Formula	Symmetry	Functional	Isotope-pure κph at room temperature, averaged over directions (BTE, r2SCAN) [W/(m·K)]
monoclinic Ac₄ZnO₉	P2/c, No. 13	ML-r2SCAN	2.54